ML-r²SCAN+rVV10 gives tetragonal FePd(001) on top of tetragonal TiAlN2(001) [rock salt (100)] (remark: this method failed a lab check) a work of interfacial separation of 3.10 J/m2. ML-HSE06 predicts that KIO3 in P-1 has an ε_∞ of 2.89. ML-r2SCAN gives BaPt2Ge2 in I4/mmm a resistivity ρ at 300 K of 45.8 μΩ cm. ML-r²SCAN+rVV10 predicts that the Ag(111)/NiSi(210) (MnP structure) interface (remark: this method failed a lab check) has a work of separation (WoS) of 2.26 J/m2. ML-r²SCAN+rVV10 with HSE06 band edges predicts that the V(110)/BiOCl(001) (matlockite structure) interface has an electron Schottky barrier of 0.04 eV. ML-r²SCAN+rVV10 gives monolayer ZrNCl on 1T-TaSe2 a work per unit area to rigidly separate the interface of 0.24 J/m2. ML-r2SCAN predicts that the Sr2LaAgF8(1 1 2) surface in I4/mmm has an IP of 6.06 eV. ML-r2SCAN predicts that the CaSeO3(1 0 0) surface in P21/c (from the bulk band edges) has an IP of 6.13 eV. ML-r²SCAN+rVV10 predicts that Sr2ZrTiBi3Te3S18 in P1 has an isotopically pure average lattice thermal conductivity at 300 K (r2SCAN, BTE) of 0.65 W/(m K). ML-r²SCAN+rVV10 predicts that Ga(010) on Sc2Si2O7(110) (thortveitite structure) (remark: this method failed a lab check) has a work of separation (WoS) of 0.54 J/m2. ML-r2SCAN gives Cu3Pt4Mg7 in C2/m an ω_p of 5.68 eV. ML-r2SCAN gives amorphous Zn0.55In0.24Al0.21O1.225 (remark: a learned potential made the glass) a static relative permittivity ε_r of 12.5. ML-r2SCAN predicts that Sr2LaCO6 in P-6m2 (remark: without LO-TO splitting) has a highest phonon wavenumber at q = 0 (without LO–TO splitting) of 1306 cm-1. ML-r²SCAN and r²SCAN+rVV10 gives PdB2S4O16 in P-1 a static k value of 4.53. ML-r²SCAN+rVV10 with HSE06 band edges gives a hexagonal Ru7B3(0001)/rhombohedral NdAlO3(11-20) Schottky contact (remark: this method failed a lab check; 4f levels left out) an electron Schottky barrier of 2.07 eV. ML-r²SCAN with hybrid band edges predicts that amorphous La0.6P0.4O1.16N0.5 on monolayer MoSe2 (remark: a learned potential made the glass; this method failed a lab check) has an E_c(insulator) - E_c(semiconductor) of 2.82 eV. ML-r2SCAN predicts that the (001) surface of Sc5NSe5 in C2/m has a surface energy σ of 0.52 J/m2. ML-r²SCAN+rVV10 with HSE06 band edges predicts that Sn(100)/ML BiOI (remark: this method failed a lab check) has an electron Schottky barrier of -0.34 eV. ML-HSEsol gives Ag7MgSc8Te16 in I-4 an estimated E_gap of 0.00 eV. ML-HSE06 predicts that SrC2O2P2 in Cc has an estimated E_gap of 3.63 eV. ML-r²SCAN with HSE06's shift predicts that amorphous Ta71Al29 oxide (remark: a learned potential made the glass; this method failed a lab check) has an estimated Tauc gap energy E_T of 4.79 eV. ML-r2SCAN gives the Y2AlO4(1 1 4) surface in I4/mmm a surface energy σ of 1.16 J/m2. ML-r2SCAN predicts that rhombohedral NdAl3(BO3)4 (absolute temperature 300 K) has an isotopically pure κ_ph of 9.7 W/(m K). ML-HSE06 with spin–orbit coupling gives CdS/Al0.75Ga0.25As0.375Sb0.625 on Cd0.5625Mg0.4375S(001) (remark: this method failed a lab check) an E_c(second layer) - E_c(first layer) of 0.93 eV. ML-PBEsol predicts that the HfMo7S16(0 1 0) surface in Cm has a surface energy σ of 1.48 J/m2. ML-r²SCAN+rVV10 gives Hf7ThN14O51 in Immm a shear modulus G of 17.7 GPa. an ML model of the study of a defect (r²SCAN, against HSE06's band edges) predicts that a sodium interstitial defect in Cu2HgGeS4 in Pmn21 (remark: further charges may be stable) has a defect formation enthalpy at mid-gap E_F under the growth conditions most favourable to the defect of 1.46 eV. an ML model of a dielectric-dependent hybrid with spin–orbit coupling predicts that the BaZrO3/CaHfO3 heterojunction, (001) orientation, at the in-plane lattice constant of KNbO3 (remark: this method failed a lab check) has an E_c(second layer) - E_c(first layer) of 1.46 eV. ML-r2SCAN predicts that ordered ScSn1.5Ge0.5O4 in Cm has a m_h of 1.38 m0. an ML model of a dielectric-dependent hybrid with spin–orbit coupling gives the CaHfO3/CaZrxTi1−xO3 (x = 0.75) heterojunction, (001) orientation, at the in-plane lattice constant of PrScO3 (remark: this method failed a lab check) an E_v(first layer) - E_v(second layer) of -0.13 eV. ML-r2SCAN predicts that the MgTi4V9In3C8(1 1 0) surface in C2 has a surface energy σ of 2.06 J/m2. ML-HSE06 with spin–orbit coupling predicts that In0.25Ga0.75As0.25Sb0.75/Al0.0625Ga0.9375Sb on InAs(001) (remark: this method failed a lab check) has an E_v(first layer) - E_v(second layer) of -0.06 eV.